# Surrogate-model predictions for real and hypothetical materials (not simulated directly)

With ML-r2SCAN+U and PBEsol+U, we obtain for Ag7CuLi6F15 in Fm-3m a low-frequency dielectric constant of 12.9.
Calculations on Co10Ge6Si in P-31m with ML-r²SCAN yield a bulk modulus B0 of 186 GPa.
With ML-r²SCAN, we obtain for the (10-11) surface of Li2GeIrO6 in R3 (from the bulk band edges) a valence band maximum below the vacuum level of 6.42 eV.
Calculations on the germanium(110)/BeCu interface with ML-r²SCAN yield an interface energy per unit area of 1.20 J m-2.
Calculations on In3SbS4 in Pnma with ML-r2SCAN+rVV10 yield an estimated VBM–CBM gap of 1.29 eV.
Calculations on CuSrTeAsSe2 in P21 (300 K) with ML-r2SCAN+rVV10 yield a phonon thermal conductivity of the isotopically pure crystal of 0.71 W m-1 K-1.
Calculations on a (114)-oriented Co4VY surface in I-4m2 with ML-r²SCAN yield a surface formation energy of 2.13 J m-2.
With ML-r²SCAN, we obtain for a (013)-oriented InMn2Y6 surface in Immm a surface formation energy of 1.12 J m-2.
With ML-r²SCAN, we obtain for ZnSrK2F6 in R3 a CBM effective mass of 0.57 m0.
Calculations on O vacancy migration in Ti2Li3O5 in Immm (path: the easiest) with ML-r2SCAN+U on a learned potential's paths yield a diffusion energy barrier of 1.62 eV.
Calculations on Ba7F12Br2 in R-3m with ML-r²SCAN yield a formation energy of -3.91 eV per atom.
Calculations on AuNiAsS2 in R-3 with ML-r²SCAN yield a bulk modulus B0 of 79 GPa.